Surrogate-model predictions

Within surrogate r²SCAN+rVV10, the Pm3̄m FeRh(111)/Pm3̄m FeNi₃(111) interface is found to have a W_sep of 4.24 J/m^2.

the Pnma Co₂Si(001)/P6₃/mmc Zr₂InN(0001) interface was studied in surrogate r²SCAN+rVV10, where its W_sep equals 4.37 J/m^2.

the Im3̄m W(110)/Pmn2₁ Cu₂MgSiSe₄(010) interface was studied in surrogate r²SCAN+rVV10 (remark: this method failed a lab check: work of separation), where its W_sep equals 1.81 J/m^2.

Within surrogate r²SCAN+rVV10, the F4̄3m ZnS(110)/Cmc2₁ SrBi₂Ta₂O₉(100) interface is found to have a W_sep of 0.64 J/m^2.

Pmc21 ScAlN2(110) [wurtzite (10-10)] on Fm-3m CaO(100) was studied in surrogate r²SCAN+rVV10, where its W_sep equals 1.48 J/m^2.

Within surrogate r²SCAN+rVV10, the P6̄m2 TaN(101̄0)/Cmcm Sr₃Sn₂O₇(100) interface (remark: this method failed a lab check: work of separation) is found to have a W_sep of 1.22 J/m^2.

Within surrogate r²SCAN+rVV10, Pm-3m CoGa(110) on I4/m Ba2CaWO6(112) (remark: this method failed a lab check: work of separation) is found to have a W_sep of 1.36 J/m^2.

Within surrogate r²SCAN+rVV10, the I4₁/amd MoB(001)/Fd3̄m Si(100) interface (remark: this method failed a lab check: work of separation) is found to have a W_sep of 2.73 J/m^2.

Within surrogate r²SCAN+rVV10, the Pm3̄m HoTl(100)/Fm3̄m Pt(111) interface is found to have a W_sep of 4.91 J/m^2.

the Pm3̄m LaB₆(111)/Pmc2₁ ScAlN₂(100) [wurtzite (11-20)] interface was studied in surrogate r²SCAN+rVV10 (remark: this method failed a lab check: work of separation), where its W_sep equals 1.97 J/m^2.

Within surrogate r²SCAN+rVV10, the I4/mmm HfH₂(112)/R3̄m MoB₂(101̄1) interface is found to have a W_sep of 2.91 J/m^2.

I4/mmm TiH2(112) on P6/mmm BaAg5(10-10) was studied in surrogate r²SCAN+rVV10, where its W_sep equals 1.57 J/m^2.